Machine-learning estimates, not calculations

ML-HSE06 predicts that a defect pair of a Ge atom occupying an Al lattice site and a Ta atom occupying an Al lattice site (Ge_Al–Ta_Al) in α-Al2O3 in No. 167 (remark: shallow levels aren't counted) has a transition level above valence band (+2/+1) of 4.28 eV.
ML-estimated HSE06 predicts that a defect pair of antisite O on the Hf sublattice and vanadium in an interstitial position in baddeleyite-type HfO2 (remark: shallow levels aren't counted) has a transition level above valence band (-2/-3) of 4.54 eV.
surrogate HSE06 gives a defect pair of a C atom occupying a N lattice site and a Na atom occupying a Si lattice site (C_N–Na_Si) in β-Si3N4 in No. 176 (remark: shallow levels aren't counted) a transition level above valence band (0/-1) of 2.05 eV.
ML-estimated HSE06 predicts that a defect pair of an In atom occupying an Al lattice site and a Se atom occupying a N lattice site (In_Al–Se_N) in wurtzite AlN (remark: shallow levels aren't counted) has a transition level above valence band (0/-1) of 5.5 eV.